Estimated by a model fitted to DFT

Crystal	Symmetry	System	Theory	Remark	Result
ferroelectric orthorhombic HfO2	-	In_Hf–Zr_Hf pair	ML-predicted HSE	-	binding energy Eb (energy cost of separating the pair) for In_Hf⁺ + Zr_Hf⁰ → (In_Hf-Zr_Hf)⁺ 0 eV
zinc-blende AlAs	F-43m	Sr on Al's site next to interstitial N	estimated HSE	-	binding energy Eb (energy cost of separating the pair) for neutral pair from neutral constituents 0.89 eV
Si	-	Te_Si–Co_i pair	estimated HSE	shallow levels aren't counted	(+/0) CTL above the VBM 1.1 eV
cubic BAs	F-43m	Be on B's site next to interstitial Li	ML-HSE	-	binding energy Eb (energy cost of separating the pair) for Be_B⁻ + Li_i⁺ → (Be_B-Li_i)⁰ 0.71 eV
zinc-blende BN	-	V_B–Li_i pair	surrogate HSE	shallow levels aren't counted	(+/0) CTL below the CBM 5.21 eV
hexagonal La2O3	P-3m1	C on La's site next to Ti on La's site	ML-estimated HSE	-	binding energy Eb (energy cost of separating the pair) for C_La³⁻ + Ti_La⁺ → (C_La-Ti_La)²⁻ 1.1 eV
hexagonal CSi	P63mc	diffusion of interstitial Re, 4H, charge state +1	surrogate r²SCAN	-	migration barrier 2.83 eV
GaN	-	Mn_Ga–P_N pair	estimated HSE	shallow levels aren't counted	(0/−) CTL above the VBM 2.12 eV
AlN	-	Al-vacancy-assisted migration of Al-site Ni, charge state -2	ML-predicted r²SCAN	-	migration barrier 2.48 eV
beta-Ga2O3	C2/m	Mo on Ga's site next to Ti on Ga's site	estimated HSE	shallow levels aren't counted	(3+/2+) CTL above the VBM 1.69 eV
hexagonal BeO	P63mc	Be-vacancy-assisted migration of Be-site Nb, wurtzite, charge state +1	ML-predicted r²SCAN	-	migration barrier 2.69 eV
sapphire (Al2O3)	-	Ca_Al–Si_O pair	ML-estimated HSE	-	binding energy Eb (energy cost of separating the pair) for Ca_Al⁻ + Si_O⁺ → (Ca_Al-Si_O)⁰ 1.3 eV